Estimated by a model fitted to DFT

Within ML-estimated HSE06, the C_O-Te_O complex in bixbyite In2O3 (remark: shallow levels aren't counted) is found to have a +6/+4 thermodynamic level (from VBM) of 1.31 eV.
Within surrogate HSE06, O on As's site next to O on As's site in ZB GaAs (remark: shallow levels aren't counted) is found to have a thermodynamic charge transition level (+2/0) from the valence band of 0.48 eV.